Formula & Space group & Functional & Remark & Result \\
\hline
Y3IrGe2(101) surface & #62 & ML-r2SCAN+rVV10 & - & work function 3.0 eV \\
amorphous SiO2/HfO2 stack with an oxide layer whose cations are 50% silver and 50% vanadium & - & ML-DFT-r2SCAN & a learned potential made the glass; this method failed a lab check; the HfO2 is largely crystalline & threshold shift -0.62 V \\